compound  functional  remark  result
InAs₁₋ₓPₓ (x = 0.5625)/InP heterojunction on a (110) Ge substrate  ML-HSE06 + spin-orbit coupling  this method failed a lab check  CBO (InP relative to InAs₀.₄₃₇₅P₀.₅₆₂₅) 0.19 eV
In0.0625Al0.9375Sb/In0.3125Ga0.6875P on InAs(001)  ML-HSE06 + spin-orbit coupling  this method failed a lab check  CBO (In₀.₃₁₂₅Ga₀.₆₈₇₅P relative to In₀.₀₆₂₅Al₀.₉₃₇₅Sb) -0.86 eV
AlSb/In₀.₃₇₅Al₀.₅Ga₀.₁₂₅N heterojunction on a (0001) ZnO substrate  ML-HSE06 + spin-orbit coupling  this method failed a lab check  CBO (In₀.₃₇₅Al₀.₅Ga₀.₁₂₅N relative to AlSb) -0.29 eV
In₀.₀₆₂₅Al₀.₉₃₇₅As₀.₃₇₅P₀.₆₂₅/In₀.₀₆₂₅Ga₀.₉₃₇₅As₀.₈₁₂₅P₀.₁₈₇₅ heterojunction on a (110) GaP substrate  ML-HSE06 + spin-orbit coupling  this method failed a lab check  CBO (In₀.₀₆₂₅Ga₀.₉₃₇₅As₀.₈₁₂₅P₀.₁₈₇₅ relative to In₀.₀₆₂₅Al₀.₉₃₇₅As₀.₃₇₅P₀.₆₂₅) 0.38 eV
GaAs₁₋ₓSbₓ (x = 0.3125)/AlAs heterojunction on a (110) GaAs₀.₂₅Sb₀.₇₅ substrate  ML-HSE06 + spin-orbit coupling  this method failed a lab check  CBO (AlAs relative to GaAs₀.₆₈₇₅Sb₀.₃₁₂₅) 0.59 eV
CdS₁₋ₓSeₓ (x = 0.375)/InSb heterojunction on a (001) CdTe substrate  ML-HSE06 + spin-orbit coupling  this method failed a lab check  CBO (InSb relative to CdS₀.₆₂₅Se₀.₃₇₅) 0.23 eV
InₓAl₁₋ₓP (x = 0.75)/Zn₀.₃₇₅Cd₀.₆₂₅Se₀.₉₃₇₅Te₀.₀₆₂₅ heterojunction on a (001) InP substrate  ML-HSE06 + spin-orbit coupling  this method failed a lab check  CBO (Zn₀.₃₇₅Cd₀.₆₂₅Se₀.₉₃₇₅Te₀.₀₆₂₅ relative to In₀.₇₅Al₀.₂₅P) -0.47 eV
InₓGa₁₋ₓAs (x = 0.5)/ZnS₁₋ₓSeₓ (x = 0.8125) heterojunction on a (001) GaAs substrate  ML-HSE06 + spin-orbit coupling  this method failed a lab check  CBO (ZnS₀.₁₈₇₅Se₀.₈₁₂₅ relative to In₀.₅Ga₀.₅As) 0.51 eV